La2YMg6 [P6/mmm] by ML-r2SCAN → shear modulus G 23.6 GPa
Al(111)/Sn-terminated CaSnO3(010) interface by ML-r2SCAN+rVV10 with HSE06 band edges → Schottky barrier Φn 0.64 eV
CsMoO6Ta [Ima2] by ML-r2SCAN (remark: without LO-TO splitting) → maximum zone-center phonon frequency (no LO-TO splitting) 966 cm^-1
NH4Cu3W2S8 [R3m] by ML-HSE06+D3 → predicted energy band gap 2.53 eV